Estimated by a model fitted to DFT

compound	space group	case	method	remark	result
sapphire (Al2O3)	-	Na-C pair (Na_{Al}–C_{i})	ML-estimated HSE	shallow levels aren't counted	transition level below conduction band (0/-1) 4.6 eV
hexagonal La2O3	-	B-P pair (BLa–PLa)	ML-predicted HSE	shallow levels aren't counted	transition level below conduction band (+3/+2) 4.6 eV
zinc-blende GaAs	F-43m	Cl on As's site next to interstitial Li	ML-HSE	shallow levels aren't counted	transition level below conduction band (+1/-1) 0.04 eV
4H-SiC	-	Al-Mg pair (AlC–MgSi)	surrogate HSE	shallow levels aren't counted	transition level below conduction band (-1/-2) 0.97 eV